| Crystal | Method | Remark | Result |
|---|---|---|---|
| PbTiO3/Ca0.5Pb0.5Hf0.75Ti0.25O3 heterojunction (substrate: Ba0.5Ca0.5GeO3(001)) | an ML model of a dielectric-dependent hybrid + SOC | this method failed a lab check | valence band lineup (PbTiO3 measured from Ca0.5Pb0.5Hf0.75Ti0.25O3) -0.05 eV |
| BaTiO3/Pb0.5Ca0.5ZrO3 heterojunction (substrate: SrSnO3(001)) | an ML model of a dielectric-dependent hybrid + SOC | this method failed a lab check | valence band lineup (BaTiO3 measured from Ca0.5Pb0.5ZrO3) -0.76 eV |
| KNbO3/SrSn0.25Hf0.75O3 heterojunction (substrate: SrTiO3(001)) | an ML model of a dielectric-dependent hybrid + SOC | this method failed a lab check | valence band lineup (KNbO3 measured from SrHf0.75Sn0.25O3) 0.41 eV |
| YLu0.75Ga0.25O3/Bi0.5La0.5AlO3 heterojunction (substrate: LaScO3(001)) | an ML model of a dielectric-dependent hybrid + SOC | this method failed a lab check | valence band lineup (YGa0.25Lu0.75O3 measured from La0.5Bi0.5AlO3) 0.15 eV |
| β-Al0.75In0.25GaO3/β-Al1.5In0.25Ga0.25O3 on β-Al0.25In0.5Ga1.25O3(010) | an ML model of a dielectric-dependent hybrid + SOC | this method failed a lab check | valence band lineup (β-Al0.75In0.25GaO3 measured from β-Al1.5In0.25Ga0.25O3) 0.23 eV |
| KNbO3/Ba0.5Pb0.5TiO3 on La0.5Bi0.5Al0.25Sc0.75O3(001) | an ML model of a dielectric-dependent hybrid + SOC | this method failed a lab check | valence band lineup (KNbO3 measured from Ba0.5Pb0.5TiO3) -0.76 eV |
| PbSnO3/KTaO3 heterojunction (substrate: GdScO3(001)) | an ML model of a dielectric-dependent hybrid + SOC | this method failed a lab check | valence band lineup (PbSnO3 measured from KTaO3) 0.63 eV |
| SrZrO3/Ba0.5Pb0.5HfO3 on PbHfO3(001) | an ML model of a dielectric-dependent hybrid + SOC | this method failed a lab check | valence band lineup (SrZrO3 measured from Ba0.5Pb0.5HfO3) -0.93 eV |
| Ba0.5Pb0.5ZrO3/Ba0.5Sr0.5ZrO3 on KTaO3(001) | an ML model of a dielectric-dependent hybrid + SOC | this method failed a lab check | valence band lineup (Ba0.5Pb0.5ZrO3 measured from Ba0.5Sr0.5ZrO3) 1.09 eV |
| NaNb0.5Sb0.5O3/BiAlO3 on NaNbO3(001) | an ML model of a dielectric-dependent hybrid + SOC | this method failed a lab check | valence band lineup (NaNb0.5Sb0.5O3 measured from BiAlO3) -1.20 eV |
| β-Al0.5Ga1.5O3/β-Al1.5In0.5O3 on β-Al1.25Ga0.75O3(010) | an ML model of a dielectric-dependent hybrid + SOC | this method failed a lab check | valence band lineup (β-Al0.5Ga1.5O3 measured from β-Al1.5In0.5O3) 0.28 eV |
| SrHfO3/PbZrO3 heterojunction (substrate: AgNbO3(001)) | an ML model of a dielectric-dependent hybrid + SOC | this method failed a lab check | valence band lineup (SrHfO3 measured from PbZrO3) -1.27 eV |
| PbHf0.75Zr0.25O3/PbHfO3 heterojunction (substrate: BaHf0.5Sn0.5O3(001)) | an ML model of a dielectric-dependent hybrid + SOC | this method failed a lab check | valence band lineup (PbZr0.25Hf0.75O3 measured from PbHfO3) -0.01 eV |
| LaAl0.25Y0.75O3/PbSn0.25Ti0.75O3 on GdScO3(001) | an ML model of a dielectric-dependent hybrid + SOC | this method failed a lab check | valence band lineup (LaAl0.25Y0.75O3 measured from PbSn0.25Ti0.75O3) -0.88 eV |
| NaNbO3/LaYO3 heterojunction (substrate: Ba0.5Sr0.5HfO3(001)) | an ML model of a dielectric-dependent hybrid + SOC | this method failed a lab check | valence band lineup (NaNbO3 measured from LaYO3) 0.47 eV |
| PbGe0.75Zr0.25O3/Y0.5Bi0.5Sc0.75Lu0.25O3 heterojunction (substrate: Sr0.5Pb0.5HfO3(001)) | an ML model of a dielectric-dependent hybrid + SOC | this method failed a lab check | valence band lineup (PbZr0.25Ge0.75O3 measured from Y0.5Bi0.5Sc0.75Lu0.25O3) -0.10 eV |